ML-r2SCAN+rVV10 gives Ag2Zn(CO3)2 (P21) a CBM effective mass of 0.59 m_e. ML-r²SCAN predicts that Sr4LaGdV2O12 (C2/c) has a CBM effective mass of 1.76 m_e. ML-r2SCAN+rVV10 predicts that Rb3SiI2 (Immm) has a CBM effective mass of 0.74 m_e. ML-r2SCAN+rVV10 predicts that NaUI6 (P-31m) has a CBM effective mass of 6.6 m_e. ML-r²SCAN gives Cs2U2Se2S13 (P-1) a CBM effective mass of 20.8 m_e. ML-r2SCAN+rVV10 predicts that RbNaIn3Ag2Br13 (P-3) has a CBM effective mass of 0.39 m_e. ML-r²SCAN predicts that ordered Na2CuSb0.4As0.6 (Cmcm) has a CBM effective mass of 0.36 m_e. ML-r²SCAN gives RbWO2F3 (Imma) a CBM effective mass of 4.0 m_e. ML-r²SCAN gives La2Ti3O9 (P21) a CBM effective mass of 1.88 m_e. ML-r2SCAN+U predicts that CsCo2NiO6 (P-1) has a CBM effective mass of 8.2 m_e. ML-r²SCAN gives K4Ti6Si3PtO23 (Cm) a CBM effective mass of 12.3 m_e. ML-r2SCAN+U gives V2Mo3P2O16 (P4/mmm) a CBM effective mass of 2.9 m_e.